Machine-learning estimates, not calculations

A nearest-neighbor N_i–Sc_Hf pair in m-HfO2 was studied in ML-predicted HSE06, where its pair binding energy for Fermi level at the host's own trapped hole's level (positive means attraction) equals 0.79 eV.

Interstitial Li next to interstitial O in β-Ga2O3 in C2/m was studied in estimated HSE06, where its pair binding energy for (Li_i–O_i)^{-} formed from Li_i^{+} + O_i^{2-} (positive means attraction) equals 1.68 eV.

Within ML-predicted HSE06, Ga on Ge's site next to Sb on Ge's site in diamond-cubic Ge in Fd-3m is found to have a pair binding energy for (Ga_Ge–Sb_Ge)^{0} formed from Ga_Ge^{-} + Sb_Ge^{+} (positive means attraction) of 0.44 eV.

Within estimated HSE06, Ga on C's site next to Hf on C's site in 4H-SiC in P63mc is found to have a pair binding energy for neutral pair from neutral constituents (positive means attraction) of 1.1 eV.

Within surrogate HSE06, a nearest-neighbor V_N–Cl_N pair in wurtzite AlN is found to have a pair binding energy for EF = Ev + Eg/2 (positive means attraction) of -0.74 eV.

A nearest-neighbor Si_N–O_N pair in wurtzite GaN in P63mc was studied in ML-estimated HSE06, where its pair binding energy for (O_N–Si_N)^{+} formed from O_N^{+} + Si_N^{0} (positive means attraction) equals 0.14 eV.

A nearest-neighbor N_i–Be_Al pair in θ-Al2O3 in C2/m was studied in ML-estimated HSE06, where its pair binding energy for (Be_Al–N_i)^{-} formed from Be_Al^{-} + N_i^{0} (positive means attraction) equals 0.4 eV.